## Au5Si (Cmmm)
ML-r2SCAN results
bulk elastic modulus: 137 GPa

## Ca1 Hf3 P5 Y1 (#160)
ML-r2SCAN results
bulk elastic modulus: 108 GPa

## Cu4 Pd1 Sn2 (#65)
ML-r2SCAN results
plasma frequency: 6.40 eV

## C23H16O (#2), H vacancy, defect formation energy minimized over growth conditions
ML-r2SCAN with HSE06 band edges results
remark: further charges may be stable
defect formation energy with E_F halfway between the VBM and CBM: 1.58 eV